ML estimates for possibly hypothetical materials.

| Crystal | Space group | Functional | Estimated E_gap [eV] |
|---|---|---|---|
| C4H14N2O10Te2Sb2 | No. 2 | ML-HSE | 4.7 |